## monoclinic CaCuPt2O6 in C2/m, platinum interstitial migration, ion charge: 1, path: the easiest
ML-r2SCAN+U on a learned potential's paths results
activation barrier for hopping: 1.15 eV

## Ba2Sr3O5 in P-3m1, O migration by the vacancy mechanism, charge: 2, path: the easiest
ML-HSE06 on a learned potential's paths results
activation barrier for hopping: 0.96 eV